Surrogate-model predictions for possibly hypothetical materials.

[ML-r²SCAN] Gd10MnCo4CuRh6 (P4/mmm): absorptive part of the interband relative permittivity at 1.25 eV = 25.4
[ML-r²SCAN] Hf3Sc5C8N (P-62m): absorptive part of the interband relative permittivity at 1.25 eV = 13.7
[ML-r²SCAN] ZrPdPt4 (P6/mmm): absorptive part of the interband relative permittivity at 1.25 eV = 34.7
[ML-r²SCAN] Mg6AlSn (Amm2): absorptive part of the interband relative permittivity at 1.25 eV = 57.3
[ML-r²SCAN] ScCu4ZnAl2 (P3m1): absorptive part of the interband relative permittivity at 1.25 eV = 20.8
[ML-r²SCAN] CaLaPd2Zn2 (P-3m1): absorptive part of the interband relative permittivity at 1.25 eV = 23.3
[ML-r²SCAN] W8PdRh2 (C2/m): absorptive part of the interband relative permittivity at 1.25 eV = 48.6
[ML-r²SCAN] GaAuSb4 (P21/c): absorptive part of the interband relative permittivity at 1.25 eV = 43.9
[ML-r²SCAN] BaN2GaSi (I4mm): absorptive part of the interband relative permittivity at 1.25 eV = 4.06
[ML-r²SCAN] Sc4CoAg3 (P4/mmm): absorptive part of the interband relative permittivity at 1.25 eV = 9.9
[ML-r²SCAN] Ni6InBi (P4/mmm): absorptive part of the interband relative permittivity at 1.25 eV = 58.7
[ML-r²SCAN] Ba3SrAg4 (Pm): absorptive part of the interband relative permittivity at 1.25 eV = 21.4
[ML-r²SCAN] V4W (I4/m): absorptive part of the interband relative permittivity at 1.25 eV = 24.3
[ML-r²SCAN] Zr2Co2CuAl5 (R-3m): absorptive part of the interband relative permittivity at 1.25 eV = 27.8
[ML-r2SCAN+rVV10] LaCu4Bi12 (R-3m): absorptive part of the interband relative permittivity at 1.25 eV = 49.2
[ML-r²SCAN] Mg3Pa2Co2Cu2Sn (P4mm): absorptive part of the interband relative permittivity at 1.25 eV = 30.9